# A fitted model's guesses for possibly hypothetical materials (not calculations)

[ML-HSE06 with spin–orbit coupling] CdS0.8125Te0.1875/CdS heterojunction on GaAs0.357Sb0.643(001) (remark: this method failed a lab check): valence band step from CdS to CdS0.8125Te0.1875 = 0.5 eV
[ML-HSE06 with spin–orbit coupling] InP0.875Sb0.125/Al0.6875Ga0.3125As0.5625P0.4375 heterojunction on In0.5Al0.5As(001) (remark: this method failed a lab check): valence band step from Al0.6875Ga0.3125As0.5625P0.4375 to InP0.875Sb0.125 = 0.2 eV
[ML-HSE06 with spin–orbit coupling] Zn0.375Cd0.625S/ZnSe0.8125Te0.1875 heterojunction on Si0.3125Ge0.6875(001) (remark: this method failed a lab check): valence band step from ZnSe0.8125Te0.1875 to Zn0.375Cd0.625S = -1.0 eV
[ML-HSE06 with spin–orbit coupling] In0.25Ga0.75As0.6875Sb0.3125/In0.375Ga0.625Sb heterojunction on InAs(001) (remark: this method failed a lab check): valence band step from In0.375Ga0.625Sb to In0.25Ga0.75As0.6875Sb0.3125 = -0.3 eV
[ML-HSE06 with spin–orbit coupling] Cd0.375Mg0.625Te/Hg0.1875Cd0.8125Te heterojunction on CdTe(001) (remark: this method failed a lab check): valence band step from Hg0.1875Cd0.8125Te to Cd0.375Mg0.625Te = -0.5 eV
[ML-HSE06 with spin–orbit coupling] InP0.8125Sb0.1875/Al0.25Ga0.75As0.25Sb0.75 on InAs(001) (remark: this method failed a lab check): valence band step from Al0.25Ga0.75As0.25Sb0.75 to InP0.8125Sb0.1875 = -0.4 eV
[ML-HSE06 with spin–orbit coupling] Al0.125Ga0.875As/InP heterojunction on AlAs(001) (remark: this method failed a lab check): valence band step from InP to Al0.125Ga0.875As = 0.2 eV
[ML-HSE06 with spin–orbit coupling] InAs/Al0.5625Ga0.4375P heterojunction on GaAs0.375Sb0.625(001) (remark: this method failed a lab check): valence band step from Al0.5625Ga0.4375P to InAs = 0.4 eV
[ML-HSE06 with spin–orbit coupling] In0.125Al0.875As/AlAs0.8125P0.1875 on GaAs(110) (remark: this method failed a lab check): valence band step from AlAs0.8125P0.1875 to In0.125Al0.875As = 0.2 eV
[ML-HSE06 with spin–orbit coupling] In0.125Al0.25Ga0.625As0.5625Sb0.4375/In0.5Al0.25Ga0.25As heterojunction on InP(001) (remark: this method failed a lab check): valence band step from In0.5Al0.25Ga0.25As to In0.125Al0.25Ga0.625As0.5625Sb0.4375 = 0.4 eV
[ML-HSE06 with spin–orbit coupling] Cd0.8125Mg0.1875Se/Cd0.1875Mg0.8125S0.4375Se0.5625 heterojunction on GaAs(110) (remark: this method failed a lab check): valence band step from Cd0.1875Mg0.8125S0.4375Se0.5625 to Cd0.8125Mg0.1875Se = 0.9 eV
[ML-HSE06 with spin–orbit coupling] In0.9375Ga0.0625As/In0.375Al0.625As0.5P0.5 heterojunction on GaAs0.375Sb0.625(001) (remark: this method failed a lab check): valence band step from In0.375Al0.625As0.5P0.5 to In0.9375Ga0.0625As = 0.4 eV